Estimates from a network trained on simulations for real and hypothetical materials.

ML-r2SCAN+rVV10 gives amorphous Zr12Sn12La11.3O64.8 (remark: a learned potential made the glass) a density of 6.0 g/cm³.

ML-r2SCAN+rVV10 predicts that GaSrAgSb glass (atomic ratio Ga:Sr:Ag:Sb = 51:14:8:27) (remark: a learned potential made the glass) has a density of 5.7 g/cm³.

ML-r2SCAN+rVV10 gives amorphous Si21.2B8.9P4.1O65.9 (remark: a learned potential made the glass) a density of 2.2 g/cm³.

ML-r2SCAN+rVV10 gives amorphous Hf–Bi–O–N (35.5 at.% Hf, 3.5 at.% Bi, 30.5 at.% O and 30.5 at.% N) (remark: a learned potential made the glass) a density of 10.0 g/cm³.

ML-r2SCAN+rVV10 gives amorphous S81As19 oxide (remark: a learned potential made the glass) a density of 3.1 g/cm³.

ML-r2SCAN+rVV10 gives amorphous GeSbSeS (atomic ratio Ge:Sb:Se:S = 24:29:15:32) (remark: a learned potential made the glass) a density of 4.5 g/cm³.

ML-r2SCAN predicts that amorphous Ti59Co30B6Zr5 (remark: a learned potential made the glass) has a density of 5.9 g/cm³.

ML-r2SCAN+rVV10 gives amorphous Zn31.5Bi14.8O53.7 (remark: a learned potential made the glass) a density of 7.0 g/cm³.